ML-optB86b-vdW gives La9Bi2Se8 [P2/m] an estimated band gap of 0.0 eV.
ML-r²SCAN+rVV10 predicts that the KSiSe2(001) surface [#2] has an ionization potential of 4.4 eV.
ML-r2SCAN predicts that Rb2PuAl4Ag3Se11 [P-1] has a high-frequency dielectric constant ε∞ (r2SCAN) of 6.2.
ML-DD-RSH-CAM predicts that an O vacancy in Ba3W2O9 [#15] (remark: further charges may be stable) has a (+1/0) defect level above the top of the valence band of 4.8 eV.
ML-HSE06 gives Sb vacancy in KGaSb4 [Pnma] (remark: further charges may be stable) a (+1/0) defect level above the top of the valence band of 0.1 eV.
ML-r²SCAN+rVV10 predicts that InCoSO [#1] has an estimated band gap of 0.1 eV.
ML-r²SCAN+U+rVV10 gives Ca7Ga6Mo2O23 [#12] a modulus of rigidity (G) of 81 GPa.
ML-r2SCAN predicts that K3RbRu2F12 [Fm-3m] (remark: without LO-TO splitting) has a highest optical phonon frequency at Γ of 623 cm^-1.